Estimated by a model fitted to DFT

ML-estimated r2SCAN+rVV10 predicts that a fcc Th(100)/cubic Ta<sub>3</sub>Al<sub>2</sub>C(100) stack has a work per unit area to separate the interface into two free surfaces of 3.59 J/m2.
ML-estimated r2SCAN+rVV10 gives P6/mmm TiB2(0001) on Cmc21 Cs2S3(110) (remark: this method failed a lab check: work of separation) a work per unit area to separate the interface into two free surfaces of 1.73 J/m2.